Estimates from a network trained on simulations for known or invented materials (not first-principles results)

formula  method  density [g/cm³]
amorphous Sr₀.₆₇Al₀.₃₃Ox  an ML model of a learned potential  3.99
amorphous Si-Sr-Mg-O-N (cation ratio Si:Sr:Mg = 77:14:9, N/(N+O) = 0.34)  an ML model of a learned potential  2.94